Surrogate-model predictions

film of W2C (111) on Nb3B2 (100) | ML-estimated r²SCAN+rVV10 | work of separation W_sep: 5.15 J/m²
CoAl (110) on a MoB (112) substrate | ML-estimated r²SCAN+rVV10 (remark: this method has passed no lab check, and failed one on pairs that react) | work of separation W_sep: 3.98 J/m²
film of Ni3N (0001) on TmTl (111) | ML-estimated r²SCAN+rVV10 | work of separation W_sep: 3.29 J/m²
film of TiGa3 (001) on ScPt (110) | ML-estimated r²SCAN+rVV10 | work of separation W_sep: 2.68 J/m²
film of CrB (111) on WSi2 (001) | ML-estimated r²SCAN+rVV10 | work of separation W_sep: 3.63 J/m²
film of ZrTe3 (001) on tetragonal GeO2 (110) | ML-estimated r²SCAN+rVV10 (remark: this method failed a lab check: work of separation) | work of separation W_sep: 0.33 J/m²
film of NbSe2 (0001) on NbO (100) | ML-estimated r²SCAN+rVV10 | work of separation W_sep: 2.33 J/m²
film of Ni (111) on FeRh (100) | ML-estimated r²SCAN+rVV10 | work of separation W_sep: 4.88 J/m²
film of FePt (101) on Ti3AlC (100) | ML-estimated r²SCAN+rVV10 | work of separation W_sep: 3.69 J/m²
Immm V3B4(001) on Cmcm LaRh(010) | ML-estimated r²SCAN+rVV10 | work of separation W_sep: 2.84 J/m²
P4/mbm V3B2(100) on P63mc ZnO(10-10) | ML-estimated r²SCAN+rVV10 (remark: this method failed a lab check: work of separation) | work of separation W_sep: 2.82 J/m²
P6222 NbSi2(10-11) on P63/mmc Co(10-10) | ML-estimated r²SCAN+rVV10 | work of separation W_sep: 4.34 J/m²
P63/m Nb3S4(10-10) on F-43m InSb(100) | ML-estimated r²SCAN+rVV10 (remark: this method failed a lab check: work of separation) | work of separation W_sep: 1.24 J/m²
film of Ba3MgNb2O9 (11-20) on Al2TiO5 (010) | ML-estimated r²SCAN+rVV10 | work of separation W_sep: 1.85 J/m²
film of NbP (101) on Tl2PtCl6 (111) | ML-estimated r²SCAN+rVV10 (remark: this method failed a lab check: work of separation) | work of separation W_sep: 1.47 J/m²
Fd-3m YRh2(111) on Fd-3m LaRh2(111) | ML-estimated r²SCAN+rVV10 | work of separation W_sep: 4.11 J/m²
film of Pt2Si3 (0001) on GaAs (111)B | ML-estimated r²SCAN+rVV10 (remark: this method failed a lab check: work of separation) | work of separation W_sep: 2.08 J/m²
Fd-3m LaMg2(100) on P6/mmm TiB2(10-12) | ML-estimated r²SCAN+rVV10 | work of separation W_sep: 3.58 J/m²
La (001) on a tetragonal zirconia-structured ZrO2 (001) substrate | ML-estimated r²SCAN+rVV10 (remark: this method failed a lab check: a work of adhesion's change between two substrates) | work of separation W_sep: 1.63 J/m²
Pm-3m CoAl(110) on R-3 CaSnO3(10-14) | ML-estimated r²SCAN+rVV10 (remark: this method failed a lab check: work of separation) | work of separation W_sep: 1.93 J/m²
film of hexagonal Co (10-10) on SrNbO3 (010) | ML-estimated r²SCAN+rVV10 | work of separation W_sep: 3.01 J/m²
film of LaLuO3 (100) on perovskite CaSnO3 (010) | ML-estimated r²SCAN+rVV10 | work of separation W_sep: 1.65 J/m²
film of Nb3Sn (110) on KCl (100) | ML-estimated r²SCAN+rVV10 (remark: this method failed a lab check: work of separation) | work of separation W_sep: 0.77 J/m²
Pm-3m PrB6(111) on C2/m NbSb2(001) | ML-estimated r²SCAN+rVV10 | work of separation W_sep: 2.16 J/m²
film of PtSn (10-10) on IrSi (011) | ML-estimated r²SCAN+rVV10 | work of separation W_sep: 2.63 J/m²
film of HgPo (110) on Sb2Te (0001) | ML-estimated r²SCAN+rVV10 | work of separation W_sep: 0.5 J/m²
film of SrTl (100) on LaPd3 (100) | ML-estimated r²SCAN+rVV10 | work of separation W_sep: 2.88 J/m²
film of TaAs (101) on rhombohedral GeTe (11-20) | ML-estimated r²SCAN+rVV10 (remark: this method failed a lab check: work of separation) | work of separation W_sep: 1.42 J/m²
film of Ag2ZnSnS4 (001) on ZnSe (110) | ML-estimated r²SCAN+rVV10 | work of separation W_sep: 0.44 J/m²
film of PtSn2 (111) on hexagonal Co (0001) | ML-estimated r²SCAN+rVV10 | work of separation W_sep: 2.06 J/m²
film of Ni3Sn4 (001) on TmAu (110) | ML-estimated r²SCAN+rVV10 | work of separation W_sep: 2.34 J/m²
film of V3Si (110) on LaRh2 (110) | ML-estimated r²SCAN+rVV10 | work of separation W_sep: 4.74 J/m²